* In2Sr3P4 (space group Pnnm): ML-r2SCAN+rVV10 static dielectric constant κ 16.0
* amorphous Ge16Sc35Se49: ML-r2SCAN with HSE06's shift (remark: a learned potential made the glass; this method failed a lab check) predicted Tauc gap energy ET 1.91 eV
* Co8In3AlMg24 (space group R3m): ML-DFT (r2SCAN) predicted VBM–CBM gap 0.00 eV
* SiNF (space group R-3m), (0001) slab: ML-DFT (r2SCAN) E_vac − E_VBM 7.91 eV
* Al6Mg2O11 (space group P42/mnm), (100) slab: ML-DFT (r2SCAN) E_vac − E_VBM 6.26 eV
* GaAuAl2Te4 (space group I-42m): ML-DFT (r2SCAN) formation energy per atom -0.37 eV per atom
* AgCo2RbF6 (space group P31c), (10-10) slab, from the bulk band edges: ML-r2SCAN+U E_vac − E_VBM 5.52 eV
* MgGeO3 (space group I4/mcm), C_i, in the growth that favours it most: ML-r2SCAN with HSE06 band edges (remark: further charges may be stable) formation energy with the Fermi level at midgap 3.64 eV
* glassy B0.49Si0.42P0.09O1.8: ML-r2SCAN with HSE06's shift (remark: a learned potential made the glass; this method failed a lab check) predicted Tauc gap energy ET 8.06 eV
* BaGa3Al2 (space group R3m): ML-DFT (r2SCAN) modulus of elasticity in shear 26.0 GPa
* BeKPO4 (space group Pna21), N_O: ML-r2SCAN with HSE06 band edges (remark: further charges may be stable) acceptor ionization energy (1-/0) 3.19 eV
* Zr (space group P63/mmc), dilute V dopant: ML-DFT (r2SCAN) impurity solution energy relative to its pure element 0.63 eV
* P-3m1 SnS2(0001)/P-4m2 InFeSb2(100) [zincblende (110)] stack: ML-r2SCAN+rVV10 with HSE06 band edges valence-band edge of SnS2 above that of InFeSb2 -1.78 eV
* AgTe2PS4 (space group Pmn21): ML-DFT (r2SCAN) mean linear CTE at 300 K 18.5 10⁻⁶/K
* Ag9V6Ge4O31 (space group P21/c): ML-DFT (r2SCAN) modulus of elasticity in shear 42.3 GPa
* Cd2Mg2Te3Se (space group Cm): ML-r2SCAN+rVV10 modulus of elasticity in shear 13.8 GPa
* Hg2Ni2Ge2XeF18 (space group Pmm2): ML-DFT (r2SCAN) conduction-band effective mass 0.79 m₀
* Zn4CrHf (space group F-43m): ML-DFT (r2SCAN) bulk modulus 115 GPa
* stack with a mixed oxide of lanthanum (50%) and ytterbium (50%) between amorphous SiO2 and amorphous HfO2 at a coverage of 3.6×10¹⁴ cations/cm²: ML-DFT (r2SCAN) (remark: a learned potential made the glass; this method failed a lab check; the HfO2 is largely crystalline) threshold-voltage change (ΔVTH) -0.468 V
* InCaO2 (space group P63/mmc), (21-30) slab: ML-DFT (r2SCAN) work function 3.36 eV
* ITe bilayer: ML-r2SCAN+rVV10 (remark: this method failed a lab check) W_sep 0.260 J/m2
* glassy barium silicon titanium oxynitride (Si/(Ba+Si+Ti) = 0.36, Ti/(Ba+Si+Ti) = 0.16, N/(N+O) = 0.14): ML-r2SCAN+rVV10 (remark: a learned potential made the glass) energy of formation ΔEf -2.98 eV per atom
* In4GaAl3P8 (space group P1), S on P's site: an ML model of the study of a defect (r2SCAN+rVV10, against HSE06's band edges) (remark: further charges may be stable) defect formation energy at mid-gap under the most favorable growth conditions 0.42 eV
* HfSrS3 (space group Pnma), F_S: ML-r2SCAN with HSE06 band edges (remark: further charges may be stable) charge-state transition level (0/1+) referenced to the VBM 2.30 eV